Approximate values from a learned model for materials that may not exist (not first-principles results)

| compound | space group | system | method | work function [eV] |
|---|---|---|---|---|
| BaNa₂Sn₂Al₂(011̄5) surface | R3̄m, No. 166 | - | ML-r2SCAN | 3.3 |
| YSi₂(130) surface | Cmcm, No. 63 | - | ML-r2SCAN | 3.9 |
| C₄In(110) surface | Immm, No. 71 | - | ML-r2SCAN+rVV10 | 3.9 |
| BaCuTi(0001) surface | P6₃/mmc, No. 194 | - | ML-r2SCAN | 2.3 |
| ZrPRe(130) surface | Imma, No. 74 | - | ML-r2SCAN | 4.0 |
| ZnTcO₄(100) surface | I4₁md, No. 109 | - | ML-r2SCAN | 5.9 |
| Rb₃LiCa₃Se(011̄2) surface | P3m1, No. 156 | - | ML-r2SCAN | 2.2 |
| Hf₂Ti₃Ge₄(102) surface | Pnma, No. 62 | - | ML-r2SCAN | 4.1 |
| LaIn₅Ga₃Ag(010) surface | Cm, No. 8 | - | ML-r2SCAN | 4.1 |
| Fe₃NbO₅(110) surface | P4/mmm, No. 123 | - | ML-r2SCAN+rVV10 | 3.8 |
| KPt₄Ga₄(310) surface | I422, No. 97 | - | ML-r2SCAN | 3.7 |
| Cr₃NS₂(110) surface | I4/mmm, No. 139 | - | ML-r2SCAN+rVV10 | 4.2 |
| WPt₃(201̄) surface | C2/m, No. 12 | - | ML-r2SCAN | 5.3 |
| Mn₃TaO(130) surface | Cmcm, No. 63 | - | ML-r2SCAN | 4.0 |
| Hf₂ZrSn₃(31̄2̄1) surface | R3, No. 146 | - | ML-r2SCAN | 4.1 |
| ScAu₆In(013) surface | Pmm2, No. 25 | - | ML-PBEsol | 4.7 |
| SrNiIr(101) surface | Imma, No. 74 | - | ML-r2SCAN+rVV10 | 2.4 |
| Y2AgAl3 | Pnna | (100) surface | ML-r2SCAN | 3.5 |
| NbSn₂Rh(112) surface | I4/mmm, No. 139 | - | ML-r2SCAN | 4.4 |
| Ni₃Cu₄Al(001) surface | I4/mmm, No. 139 | - | ML-r2SCAN | 4.5 |
| Pb₂Bi(0001) surface | P3̄m1, No. 164 | - | ML-r2SCAN | 3.8 |
| YPdPtSn(110) surface | F4̄3m, No. 216 | - | ML-r2SCAN | 3.6 |
| Ta₂CoRh₃(102) surface | Pmma, No. 51 | - | ML-r2SCAN | 4.5 |
| HfTi2B6 | R-3m | (01-18) surface | ML-r2SCAN | 4.2 |
| Tm₂Fe₂Cu(112) surface | Immm, No. 71 | - | ML-r2SCAN | 3.5 |
| La6Mg12Ti2CoNi2Pd | R3 | (10-14) surface | ML-r2SCAN | 3.1 |
| Sr₄Ga₂FeCu₄Ge₂₀(110) surface | Pmn2₁, No. 31 | - | ML-r2SCAN | 3.9 |
| Sc3NiSe2 | Immm | (103) surface | ML-r2SCAN | 3.4 |
| Mg₂Ti₂CdGe(112̄0) surface | P3̄m1, No. 164 | - | ML-r2SCAN | 4.0 |
| Sc₂AgAl₂(201) surface | C2/m, No. 12 | - | ML-r2SCAN | 3.6 |
| Pt₈In₂Sb(110) surface | P4/mmm, No. 123 | - | ML-r2SCAN | 4.8 |
| Y2Ir2Ge | C2/c | (001) surface | ML-r2SCAN | 3.2 |